Estimated by a model fitted to DFT

compound & theory & work of separation W$_{sep}$ [J m-2] \\
\hline
C2/m TiO(001) on P-3m1 NiTe2(0001) & ML-r²SCAN+rVV10 & 1.6 \\